ML estimates for known or invented materials (not simulated directly):

ML-r²SCAN gives Ca3Pt on amorphous SiO2 (remark: a learned potential made the glass) an unrelaxed work of separation of 2.49 J/m2.

ML-r²SCAN predicts that BeSi on amorphous ZrO2 (remark: a learned potential made the glass) has an unrelaxed work of separation of 2.64 J/m2.

ML-r²SCAN gives largely disordered Zr3Zn on amorphous ZrO2 (remark: a learned potential made the glass) an unrelaxed work of separation of 4.16 J/m2.

ML-r²SCAN gives a crystalline AuMo electrode on a-HfO2 (remark: a learned potential made the glass) an unrelaxed work of separation of 1.91 J/m2.

ML-r²SCAN predicts that a Ba3Pt electrode on a-HfO2, with 4.5 interfacial O atoms per nm² (remark: a learned potential made the glass) has an unrelaxed work of separation of 2.63 J/m2.

ML-r²SCAN predicts that a BiTa electrode on a-ZrO2 (remark: a learned potential made the glass) has an unrelaxed work of separation of 0.30 J/m2.

ML-r²SCAN gives a crystalline AgPt electrode on a-Al2O3 (remark: a learned potential made the glass) an unrelaxed work of separation of 0.89 J/m2.

ML-r²SCAN gives a PbZr electrode on a-SiO2 (remark: a learned potential made the glass) an unrelaxed work of separation of 0.19 J/m2.

ML-r²SCAN gives Hf3Mo on amorphous HfSiO4 (remark: a learned potential made the glass) an unrelaxed work of separation of 2.92 J/m2.

ML-r²SCAN predicts that a Be3Ta electrode on a-HfO2 (remark: a learned potential made the glass) has an unrelaxed work of separation of 3.36 J/m2.

ML-r²SCAN predicts that a crystalline V3NbC4 electrode on a-Al2O3 (remark: a learned potential made the glass) has an unrelaxed work of separation of 0.90 J/m2.

ML-r²SCAN predicts that crystalline MoTa on amorphous HfO2 with 4.5 O/nm² between them (remark: a learned potential made the glass) has an unrelaxed work of separation of 2.93 J/m2.

ML-r²SCAN predicts that MgAu on amorphous HfO2 (remark: a learned potential made the glass) has an unrelaxed work of separation of 1.94 J/m2.

ML-r²SCAN gives a crystalline Zr3ScC4 electrode on a-HfO2, with 2 interfacial O atoms per nm² (remark: a learned potential made the glass) an unrelaxed work of separation of 3.85 J/m2.

ML-r²SCAN predicts that Hf on amorphous HfSiO4 (remark: a learned potential made the glass) has an unrelaxed work of separation of 2.96 J/m2.

ML-r²SCAN gives crystalline Pt3Ta on amorphous Al2O3 (remark: a learned potential made the glass) an unrelaxed work of separation of 2.57 J/m2.

ML-r²SCAN gives a CoV electrode on a-ZrO2 (remark: a learned potential made the glass) an unrelaxed work of separation of 3.02 J/m2.

ML-r²SCAN predicts that a Nb3Au electrode on a-HfSiO4 (remark: a learned potential made the glass) has an unrelaxed work of separation of 1.25 J/m2.

ML-r²SCAN gives Pt3Tc on amorphous HfO2 (remark: a learned potential made the glass) an unrelaxed work of separation of 1.91 J/m2.

ML-r²SCAN predicts that a crystalline AuZrN2 electrode on a-ZrO2 (remark: a learned potential made the glass) has an unrelaxed work of separation of 2.31 J/m2.

ML-r²SCAN predicts that crystalline WBeC2 on amorphous HfO2 with 7 O/nm² between them (remark: a learned potential made the glass) has an unrelaxed work of separation of 3.05 J/m2.

ML-r²SCAN predicts that a Co3Zr electrode on a-HfO2 (remark: a learned potential made the glass) has an unrelaxed work of separation of 3.01 J/m2.

ML-r²SCAN gives a crystalline SrTa electrode on a-Al2O3 (remark: a learned potential made the glass) an unrelaxed work of separation of 2.95 J/m2.

ML-r²SCAN gives a CoRh electrode on a-ZrO2 (remark: a learned potential made the glass) an unrelaxed work of separation of 1.84 J/m2.